Surrogate-model predictions

Calculations on interstitial Cr next to interstitial F in Hf0.5Zr0.5O2 in hafnia's polar orthorhombic form, with Hf and Zr in alternate (001) planes with ML-predicted HSE06 (remark: shallow levels aren't counted) yield a position of the +1/0 level above the VBM of 3.08 eV.

Calculations on O replacing a N atom beside B replacing a Si atom in sinoite (Si2N2O) with estimated HSE06 (remark: shallow levels aren't counted) yield a E(0/-2) − E_VBM of 6 eV.